Estimates for ideal, clean interfaces

Crystal; Theory; Remark; Work of separation [J m-2]
V(110) on V2C(111) (ζ-Fe2N structure); ML-predicted r2SCAN+rVV10; this method has passed no lab check, and failed one on pairs that react; 4.82
Im-3m Nb(111) on Pnnm CaCl2(110); ML-predicted r2SCAN+rVV10; this method failed a lab check: work of separation; 0.82
rutile-type IrO2(101) deposited on α-Ta(100); ML-predicted r2SCAN+rVV10; -; 5.38
body-centered cubic Mo(111) deposited on hexagonal Cd(0001); ML-predicted r2SCAN+rVV10; -; 2.41
tetragonal TiAl3(112) deposited on monoclinic Lu2WO6(100); ML-predicted r2SCAN+rVV10; this method failed a lab check: work of separation; 1.41
Rh(111) on a SiO2(100) (rutile type) substrate; ML-predicted r2SCAN+rVV10; this method failed a lab check: a work of adhesion's change between two substrates; 0.43
Pbam Y4C5(010) on R-3c Ni3C(10-14); ML-predicted r2SCAN+rVV10; -; 3.56
Pb(111) on a Si-terminated X1 oxyorthosilicate-structured La2SiO5(010) substrate; ML-predicted r2SCAN+rVV10; this method failed a lab check: a work of adhesion's change between two substrates; 0.44
rhombohedral CsICl2(01-12) deposited on rhombohedral SrCN2(01-12); ML-predicted r2SCAN+rVV10; -; 0.34
Rh(001) on a C40-structured VSi2(11−21) substrate; ML-predicted r2SCAN+rVV10; this method has passed no lab check, and failed one on pairs that react; 5.14
rock-salt NiO(100) deposited on cubic LiI(100); ML-predicted r2SCAN+rVV10; -; 0.41
cubic InAs(110) deposited on rhombohedral IrF3(10-14); ML-predicted r2SCAN+rVV10; -; 2.33
body-centered cubic Li(100) deposited on orthorhombic K2Se3(010); ML-predicted r2SCAN+rVV10; this method failed a lab check: work of separation; 2.62
hexagonal Re(10-10) deposited on body-centered cubic Mo(100); ML-predicted r2SCAN+rVV10; -; 5.25
rhombohedral PdCoO2(0001) deposited on orthorhombic YGe(001); ML-predicted r2SCAN+rVV10; -; 3.94
B1 NaI(100) deposited on TiO2(100) [P42/mnm]; ML-predicted r2SCAN+rVV10; -; 0.42
zinc-blende AgI(111)A deposited on rhombohedral TlBiTe2(01-12); ML-predicted r2SCAN+rVV10; -; 0.71
rhombohedral HgIn(01-12) deposited on tetragonal Li2CN2(101); ML-predicted r2SCAN+rVV10; this method failed a lab check: work of separation; 0.4
tetragonal TaMoN(001) deposited on face-centered cubic Au(100); ML-predicted r2SCAN+rVV10; -; 1.86
orthorhombic CaZrO3(010) deposited on tetragonal BaMoO4(001); ML-predicted r2SCAN+rVV10; -; 1.5
cubic La(111) deposited on rhombohedral Bi2Te2Se(0001); ML-predicted r2SCAN+rVV10; this method failed a lab check: work of separation; 1.75
B2 TbZn(110) deposited on quartz-type AlAsO4(01-12); ML-predicted r2SCAN+rVV10; this method failed a lab check: work of separation; 2.56
Zr(0001) on LiCl(001) (rock salt structure); ML-predicted r2SCAN+rVV10; this method failed a lab check: a work of adhesion's change between two substrates; 0.52
monoclinic Ta2O5(110) deposited on enargite-type Cu3PSe4(010); ML-predicted r2SCAN+rVV10; -; 0.46
CsCl-type TiRe(100) deposited on orthorhombic HfSi2(010); ML-predicted r2SCAN+rVV10; -; 5.8
rhombohedral ZrCl2(0001) deposited on hexagonal K3Sb(10-10); ML-predicted r2SCAN+rVV10; -; 0.16
cubic BaO(100) deposited on chalcopyrite CuAlTe2(001); ML-predicted r2SCAN+rVV10; -; 0.42
I4/mcm Cr5B3(101) on I4/mmm TiH2(101); ML-predicted r2SCAN+rVV10; -; 3.93
NaCl-type TbTe(100) deposited on trigonal TiS2(0001); ML-predicted r2SCAN+rVV10; this method failed a lab check: work of separation; 1.18
F-43m BP(110) on I4mm BaSrTi2O6(100) [perovskite (110)]; ML-predicted r2SCAN+rVV10; -; 1.71
HfO2(010) [Pbca] deposited on orthorhombic SiSe2(110); ML-predicted r2SCAN+rVV10; -; 0.45
orthorhombic Pt2Ge3(100) deposited on B2 ThTe(110); ML-predicted r2SCAN+rVV10; -; 2.32